Rough figures, taken from calculations and perturbed at random

| Formula | Symmetry | System | Functional | Remark | Binding energy E_b (Fermi energy at the conduction band edge, energy released on pairing) [eV] |
|---|---|---|---|---|---|
| ordered Hf₀.₅Zr₀.₅O₂ | No. 7 | (Ga_Hf–N_O) defect complex, alloy in an ordered configuration | approximate hybrid DFT (HSE06) | Ga_Hf–N_O(-4) can rearrange into a lower defect; some electrons of Ga_Hf–N_O(-4) may be the host's own; the host may rearrange around Ga_Hf–N_O(-4); some electrons of Ga_Hf(-3) may be the host's own; the host may rearrange around Ga_Hf(-3) | -0.62 |